Estimated by a model fitted to DFT

Crystal & Theory & Remark & Ideal work of separation [J m⁻²] \\
\hline
cubic DyH₂ (111) on a rutile IrO₂ (110) substrate & ML-predicted r2SCAN+rVV10 & - & 4.1 \\
rhombohedral NaInS₂ (101̄1) on a monoclinic In₂Ge₂O₇ (010) substrate & ML-predicted r2SCAN+rVV10 & - & 0.8 \\
hexagonal Pt₂B (0001) on an orthorhombic Li₂PdO₂ (001) substrate & ML-predicted r2SCAN+rVV10 & this method failed a lab check: work of separation & 1 \\
cubic LaSe (100) on a hexagonal Mg (101̄1) substrate & ML-predicted r2SCAN+rVV10 & - & 0.9 \\
orthorhombic SrRuO₃ (100) on a hexagonal WS₂ (0001) substrate & ML-predicted r2SCAN+rVV10 & this method failed a lab check: work of separation & 0.8 \\
I4/m Nb5Se4(110) on P41212 Ti5Si4(001) & ML-predicted r2SCAN+rVV10 & - & 2.5 \\
tetragonal Ta₂Se (001) on an orthorhombic PbO (100) substrate & ML-predicted r2SCAN+rVV10 & this method failed a lab check: work of separation & 0.3 \\
C15 ScNi₂ (100) on a trigonal Nd₂O₂S (0001) substrate & ML-predicted r2SCAN+rVV10 & this method failed a lab check: work of separation & 1.8 \\
tetragonal InGaP₂ (100) [zincblende (110)] on a β-PbF₂ (110) substrate & ML-predicted r2SCAN+rVV10 & - & 0.9 \\
orthorhombic ZrSi (001) on an orthorhombic GeF₂ (101) substrate & ML-predicted r2SCAN+rVV10 & this method failed a lab check: work of separation & 1.8 \\
orthorhombic SnS (100) on a cubic KZnF₃ (110) substrate & ML-predicted r2SCAN+rVV10 & - & 0.4 \\
fcc Cu (110) on a hexagonal AgCoO₂ (0001) substrate & ML-predicted r2SCAN+rVV10 & this method failed a lab check: work of separation & 2.7 \\
hexagonal CuS (0001) on a δ-NbN (100) substrate & ML-predicted r2SCAN+rVV10 & - & 1.8 \\
Na (110)/BeAl₂O₄ (101) stack & ML-predicted r2SCAN+rVV10 & this method failed a lab check: a work of adhesion's change between two substrates & 0.9 \\
Pnma SrRuO3(100) on Fm-3m PtIn2(110) & ML-predicted r2SCAN+rVV10 & - & 1.5 \\
P63/mmc La(0001) on C2/m TaSb2(10-1) & ML-predicted r2SCAN+rVV10 & - & 2.4 \\
wolframite NiWO₄ (120) on an orthorhombic AlGaN₂ (100) [wurtzite (11-20)] substrate & ML-predicted r2SCAN+rVV10 & - & 2.4 \\
pyrite-type PdAs₂ (100) on a half-Heusler TmNiSb (100) substrate & ML-predicted r2SCAN+rVV10 & this method failed a lab check: work of separation & 2.2 \\
cubic LaZn (100) on a bcc W (111) substrate & ML-predicted r2SCAN+rVV10 & - & 3.9 \\
cubic YbHg (110) on an orthorhombic ScAlO₃ (001) substrate & ML-predicted r2SCAN+rVV10 & this method failed a lab check: work of separation & 1.7 \\
orthorhombic KAs (001) on a cubic Li₂AgSb (100) substrate & ML-predicted r2SCAN+rVV10 & - & 0.7 \\
CsCl-type HoHg (110) on an orthorhombic Ag₂BaSnS₄ (100) substrate & ML-predicted r2SCAN+rVV10 & this method failed a lab check: work of separation & 1.9 \\
Sr (001)/NiSi₂ (110) stack & ML-predicted r2SCAN+rVV10 & this method has passed no lab check, and failed one on pairs that react & 1.9 \\
fcc Pd (100) on an orthorhombic Sr₃Sn₂O₇ (100) substrate & ML-predicted r2SCAN+rVV10 & this method failed a lab check: work of separation & 1.1 \\